Estimates, from a fitted model

Table. ML-estimated elastic constant C13 [GPa].
TeSe₂ is 23.4
TiB0.197N1.773 is 145
gallium boride GaB is 53
Cr5Ge3 is 33.2
Mn₀.₂C₀.₈O [P6₃/mmc] is 23.6
Ca₀.₀₁Mg₀.₀₀₂In₀.₉₈Cu₀.₀₀₈CO₃ is 74
KNd₄SbS₂O₇ is 46.9
germanium carbide [P6₃mc] is 54